Learned estimates of DFT results for known or invented materials (not simulated directly)

| Crystal | Functional | Remark | Result |
|---|---|---|---|
| BaSe(100) [Fm-3m] covered by NaMgAs(001) [P4/nmm] | ML-r2SCAN+rVV10 with HSE06 band edges | - | valence band discontinuity ΔEv (positive if higher in NaMgAs) 1.1 eV |
| AgI(110) [F-43m] covered by TiO2(112) [I4_1/amd], fit 2 | ML-r2SCAN+rVV10 with HSE06 band edges | - | valence band discontinuity ΔEv (positive if higher in TiO2) -2.7 eV |
| Fm-3m MgSe(100) on Fddd RuGa2(010) | ML-r2SCAN+rVV10 with HSE06 band edges | - | valence band discontinuity ΔEv (positive if higher in MgSe) -2.1 eV |
| P63/mmc MoTe2(0001) on P3221 SiO2(01-11) | ML-r2SCAN+rVV10 with HSE06 band edges | - | valence band discontinuity ΔEv (positive if higher in MoTe2) 4.3 eV |
| ZnO(0001)A [P6_3mc] covered by GaTe(20-1) [C2/m] | ML-r2SCAN+rVV10 with HSE06 band edges | - | valence band discontinuity ΔEv (positive if higher in GaTe) 2.1 eV |
| CsF(100) [Fm-3m] covered by ZrSe3(001) [P2_1/m], fit 2 | ML-r2SCAN+rVV10 with HSE06 band edges | - | valence band discontinuity ΔEv (positive if higher in ZrSe3) 1.4 eV |
| PbS(100) [Fm-3m] covered by CaWO4(001) [I4_1/a] | ML-r2SCAN+rVV10 with HSE06 band edges | - | valence band discontinuity ΔEv (positive if higher in CaWO4) -4.0 eV |
| SrAgP(10-12) [P6_3/mmc] covered by TiO2(101) [I4_1/amd] | ML-r2SCAN+rVV10 with HSE06 band edges | - | valence band discontinuity ΔEv (positive if higher in TiO2) -3.6 eV |
| SiO2(10-10) [P3_221] covered by KBr(100) [Fm-3m], fit 3 | ML-r2SCAN+rVV10 with HSE06 band edges | - | valence band discontinuity ΔEv (positive if higher in KBr) 1.8 eV |
| BaSnO3(100) [Pm-3m] covered by BaSiF6(10-10) [R-3m] | ML-r2SCAN+rVV10 with HSE06 band edges | - | valence band discontinuity ΔEv (positive if higher in BaSiF6) -3.4 eV |
| NdAlO3(01-12) [R-3c] covered by SrF2(111) [Fm-3m] | ML-r2SCAN+rVV10 with HSE06 band edges | 4f levels left out | valence band discontinuity ΔEv (positive if higher in SrF2) -3.8 eV |
| BaMg2Sb2(0001) [P-3m1] covered by MgO(100) [Fm-3m] | ML-r2SCAN+rVV10 with HSE06 band edges | - | valence band discontinuity ΔEv (positive if higher in MgO) -3.3 eV |
| Al2O3(0001) [R-3c] covered by Te(10-10) [P3_121] | ML-r2SCAN+rVV10 with HSE06 band edges | - | valence band discontinuity ΔEv (positive if higher in Te) 2.5 eV |
| Ba2HfS4(001) [I4/mmm] covered by BeF2(10-11) [P3_121] | ML-r2SCAN+rVV10 with HSE06 band edges | - | valence band discontinuity ΔEv (positive if higher in BeF2) -5.2 eV |
| MgB7(001) [Imma] covered by GeO2(110) [P4_2/mnm] | ML-r2SCAN+rVV10 with HSE06 band edges | - | valence band discontinuity ΔEv (positive if higher in GeO2) -2.5 eV |
| SiO2(001) [P4_12_12] covered by CdP2(100) [Pna2_1] | ML-r2SCAN+rVV10 with HSE06 band edges | - | valence band discontinuity ΔEv (positive if higher in CdP2) 3.5 eV |
| AlN(10-10) [P6_3mc] covered by MnF2(101) [P4_2/mnm] | ML-r2SCAN+rVV10 with HSE06 band edges | - | valence band discontinuity ΔEv (positive if higher in MnF2) 0.0 eV |
| ZnCl2(110) [Pna2_1] covered by 4H SiC(10-10) | ML-r2SCAN+rVV10 with HSE06 band edges | - | valence band discontinuity ΔEv (positive if higher in SiC) 2.1 eV |
| Ga2O3(100) [C2/m] covered by TmN(100) [Fm-3m] | ML-r2SCAN+rVV10 with HSE06 band edges | 4f levels left out | valence band discontinuity ΔEv (positive if higher in TmN) 3.4 eV |
| HfO2(001) [Pbca] covered by Ca3PN(110) [Pm-3m] | ML-r2SCAN+rVV10 with HSE06 band edges | - | valence band discontinuity ΔEv (positive if higher in Ca3PN) 5.0 eV |
| CaMg2Sb2(0001) [P-3m1] covered by RuS2(100) [Pa-3] | ML-r2SCAN+rVV10 with HSE06 band edges | - | valence band discontinuity ΔEv (positive if higher in RuS2) -1.2 eV |
| GdAlO3(110) [Pnma] covered by PbSe(100) [Fm-3m] | ML-r2SCAN+rVV10 with HSE06 band edges | 4f levels left out | valence band discontinuity ΔEv (positive if higher in PbSe) 3.3 eV |
| Fm-3m CeO2(110) on Pnma GeSe(001), fit 2 | ML-r2SCAN+rVV10 with HSE06 band edges | - | valence band discontinuity ΔEv (positive if higher in CeO2) -2.4 eV |
| Y2Ge2O7(001) [P4_32_12] covered by BaS(100) [Fm-3m] | ML-r2SCAN+rVV10 with HSE06 band edges | - | valence band discontinuity ΔEv (positive if higher in BaS) 2.7 eV |